Machine-learning estimates, not calculations

Within surrogate r2SCAN+rVV10, Mo(110) on C(0001) (graphite structure) (remark: this method failed its lab check) is found to have a reversible work per unit area to separate the interface into two free surfaces of 0.9 J m-2.
a film of P-6m2 MoC(10-10) on F-43m CuI(110) was studied in surrogate r2SCAN+rVV10 (remark: this method failed a lab check: work of separation), where its work per unit area to separate the interface into two free surfaces equals 1.1 J m-2.